{"formula": "triclinic Ag1 Fe1 Mg1 O11 V2 Y2", "sg": "P-1, triclinic", "xc": "ML-r2SCAN", "conduction-band effective mass [m₀]": 15.1}
{"formula": "PtS2(0001) covered by Na3As(0001)", "xc": "ML-r²SCAN+rVV10 with HSE06 band edges", "valence band offset (Na3As relative to PtS2) [eV]": 0.56}
{"formula": "cubic Br2 Ir1 Se1", "sg": "P213, cubic", "xc": "ML-r²SCAN+rVV10", "effective mass of holes [m₀]": 5.0}
{"formula": "trigonal Ba2 Sr7", "sg": "P-31m, trigonal", "xc": "ML-PBEsol", "estimated electronic band gap [eV]": 0.00}
{"formula": "Rb2GdTaO6", "sg": "Fm-3m", "xc": "ML-r2SCAN", "enthalpy of formation [eV per atom]": -2.64}
{"formula": "B13H18O6", "sg": "C2", "xc": "ML-r²SCAN+rVV10", "conduction-band effective mass [m₀]": 6.7}
{"formula": "Mg4GeS6", "sg": "Cc", "xc": "ML-r2SCAN", "conduction-band effective mass [m₀]": 0.44}
{"formula": "monoclinic Cu2 O7 Se1 W1", "sg": "P21, monoclinic", "xc": "ML-r2SCAN", "isotope-pure κph at room temperature, averaged over directions (BTE, r2SCAN) [W/(m·K)]": 1.38}
{"formula": "Al3In9Ga4P16", "sg": "P-43m", "case": "at 300 K", "xc": "ML-r2SCAN", "isotopically pure lattice thermal conductivity [W/(m·K)]": 30.6}
{"formula": "tetragonal Nb3 Re1 Ta4", "sg": "P4/mmm, tetragonal", "xc": "ML-r2SCAN", "enthalpy of formation [eV per atom]": -0.11}
{"formula": "a-GeMgSrOx (Ge:Mg:Sr = 55:38:7)", "xc": "ML-r2SCAN", "remark": "a learned potential made the glass", "estimated bandgap with tail states [eV]": 3.57}
{"formula": "rhombohedral As1 Ba2 In1 S5", "sg": "R3m, rhombohedral", "xc": "ML-r²SCAN+rVV10", "mean linear CTE at room temperature [ppm/°C]": 15.3}